Within ML-r2SCAN+rVV10, the (01-11) surface of KIrSe2 (space group P-3m1) (from the bulk band edges) is found to have an ionization energy of 3.89 eV. non-crystalline Ge13As4Se14S69 (at.%) was studied in ML-r2SCAN+rVV10 (remark: a learned potential made the glass), where its density equals 2.68 g/cm³. The (102) face of Be2PtB2 (space group Pmmn) was studied in an ML model of the study of adsorption in HSE06 (starting from r2SCAN's structures), where its adsorption energy of OH by HSE06 equals -1.50 eV. Within ML-r2SCAN+rVV10, C8H18In2I2P2 (space group P2_1) is found to have an electron effective mass of 1.29 electron masses.